# Output of a DFT surrogate for real and hypothetical materials

With ML-r²SCAN+rVV10, we obtain for amorphous TiO2–Ta2O5–Nb2O5 (66.7 mol% TiO2, 26.7 mol% Ta2O5, 6.7 mol% Nb2O5) (remark: a learned potential made the glass) an E of 100 GPa. Calculations on amorphous ZnO–In2O3–Al2O3 (63.9 mol% ZnO, 23.1 mol% In2O3, 12.9 mol% Al2O3) with ML-r²SCAN+rVV10 (remark: a learned potential made the glass) yield an E of 103 GPa. With ML-r²SCAN+rVV10, we obtain for amorphous ZnO–WO3–MgO–Ga2O3 (71.8 mol% ZnO, 16.4 mol% WO3, 9.2 mol% MgO, 2.6 mol% Ga2O3) (remark: a learned potential made the glass) an E of 80 GPa. With ML-r²SCAN+rVV10, we obtain for amorphous Si53Ag30Y17 oxide (remark: a learned potential made the glass) an E of 74 GPa.